Estimates, from a fitted model

For each compound: ML-estimated low-frequency dielectric constant; ML-estimated volume per atom [Å³]; ML-estimated band gap [eV]
K4Cd2Ge3O10 7.7 16.08 3.85
SmYO3 20.9 14.46 5.39
MnCu2TeO6 13.7 11.15 1.70
LaYS3 (lanthanum yttrium sulfide) 19.9 23.9 2.29
ScCu2BiO6 16.9 11.67 1.79
Ba2Ce0.0173HoNbIn0.0007O6.036 39.6 15.01 3.77
Ca2CdGe2O7 12.5 13.94 4.59
Ba2CoPO6 12.1 14.27 2.30
Ca4LaNd3O10 22.9 15.27 5.09
Y0.6Bi0.4VO4 22.2 13.49 2.68
Ni0.92Co0.08WO4 13.6 10.72 2.85
DyTiNbO6 27.0 12.03 3.62
YSeHO3 9.4 13.57 4.07
LiNbNiO4 14.5 10.56 3.01
NaBeSm3O6 20.0 12.95 5.07
cubic FeIn2Te4 (Fd-3m, no. 227) 14.7 32.1 0.80
NaTa0.46Nb0.001O3.539 9.0 13.10 3.87
rhombohedral Sr3YTa3O12 (R-3, no. 148) 27.0 13.52 4.60
Ba2InNb0.96Ta0.04Mo0.02O6.06 31.0 14.17 3.55
LiNb0.94Cr0.06Y0.0076O3 37.5 10.63 3.31
tetragonal SrBrCl (P4/nmm, no. 129) 8.2 28.5 6.65
NdTaS4 22.3 21.7 1.42
ZnTa4NiO12 28.1 11.30 3.75
LaTiNbS6 36.0 21.4 0.87